Properties predicted by machine learning (not simulated directly).

monolayer BiOBr on Au(110); ML-r2SCAN+rVV10; ideal work of separation (unrelaxed) 0.45 J m⁻²
single-layer WSSe (S side down) on a Ru(10-11) electrode; ML-r2SCAN+rVV10; ideal work of separation (unrelaxed) 1.58 J m⁻²